Output of a DFT surrogate for possibly hypothetical materials:

| Crystal | Symmetry | Case | Theory | Remark | Result |
|---|---|---|---|---|---|
| a-Si–Ta–O–N (32.6 at.% Si, 4.9 at.% Ta, 32.5 at.% O and 30 at.% N) | - | - | ML-r2SCAN+rVV10 | a learned potential made the glass | mass density ρm 3.70 g/cm³ |
| CaAu5 | F-43m | - | ML-PBEsol+SOC | - | room-temperature resistivity 31.8 μΩ·cm |
| Li4Al2GaRhO8 | P-3 | at 300 K | ML-DFT-r2SCAN | - | lattice thermal conductivity without isotope scattering 14.8 W m-1 K-1 |
| RbI2 | Pmn21 | (010) surface | ML-r2SCAN+rVV10 | - | ionization potential (IP) 5.87 eV |
| Lu4In2O | I4/mmm | - | ML-DFT-HSE06 | - | predicted band-gap energy 0.00 eV |
| MgSiAsP | I2_12_12_1 | magnesium vacancy hopping, ion charge: 2, path: the easiest | ML-HSE06 on a learned potential's paths | - | migration energy barrier 0.52 eV |
| BaGaCr2S8 | P-3 | - | ML-r2SCAN+U | - | shear modulus 22.0 GPa |
| PtSn2/Cd2SeTe(110) interface | - | - | ML-DFT-r2SCAN | - | specific interfacial energy 0.65 J m-2 |
| NaHoS2(10-14) [R-3m] on a Ge(110) [Fd-3m] substrate, coincidence cell 2 | - | - | ML-r2SCAN+rVV10 with HSE06 band edges | 4f levels left out | valence-band offset (film minus the substrate) -2.33 eV |
| Ga0.5In0.5Sb/Zn0.875Mg0.125S0.375Se0.5Te0.125 heterojunction grown on InP(001) | - | - | ML-HSE06+SOC | this method failed a lab check | valence-band offset (first layer minus the second layer) 1.75 eV |
| Li2MoO4 | R-3 | - | ML-DFT-r2SCAN | - | total (electronic + ionic) dielectric constant 5.19 |
| titanium containing dissolved lithium at 500 kelvin | - | - | ML-DFT-r2SCAN | - | free energy of grain boundary segregation -0.16 eV |
| AgGeS2 | Pmn2_1 | - | ML-DFT-r2SCAN | - | room-temperature resistivity 56 μΩ·cm |
| Ba3Ra9Cd4O16 | Cmc2_1 | - | ML-DFT-r2SCAN | - | optical dielectric constant 4.26 |
| LaInO3(010)/NiAl(110) interface | - | - | ML-r2SCAN+rVV10 with HSE06 band edges | - | n-type Schottky barrier height 1.55 eV |
| LuNbO4 | P2/c | Cl on O's site | ML-DFT-HSE06 | further charges may be stable | donor level (+1/0) above Ev 3.93 eV |